Rough figures, taken from calculations and perturbed at random.

For the Be-vacancy pair (BeGa–VGa) in zinc blende gallium(III) arsenide (remark: Be_Ga–v_Ga(0) can rearrange into a lower defect; the host may rearrange around Be_Ga–v_Ga(0); Be_Ga–v_Ga can rearrange into a lower defect; v_Ga can rearrange into a lower defect), approximate HSE06 gives the pairing energy for neutral pair from neutral constituents (positive if bound) as 0.00 eV.
System: P_Si at the a-Ni₀.₅₀(Si,Ge)0.50/Si₀.₅Ge₀.₅ interface (sample 3, plane 4, site 1, coordinated by 4 Si); functional: approximate r2SCAN (Ansatz, unrelaxed, k points: 4); change in electron barrier height (ΔΦB,n): -0.52 eV.
Checked the approximate PBE0 (1+/0) level relative to the valence band maximum for the La-Ti pair (LaAl–TiAl) in α-aluminum oxide and got about 4.93 eV.
The approximate r²SCAN functional places the metastable (3+/2+) level relative to the valence band maximum for the As-vacancy pair (AsGe–VO) in rutile germania (P4₂/mnm) at about 0.2 eV.
The predicted pairing energy for n-type limit, EF = Ec (positive if bound) for the Li-O pair (Liᵢ–Oᵢ) in diamond cubic silicon (Fd3̄m), using approximate HSE06, is about 0.5 eV.
